melt-quenched amorphous Ca12Te63Se25 (at.%); ML-r²SCAN+rVV10 (remark: a learned potential made the glass); Young's modulus 21.0 GPa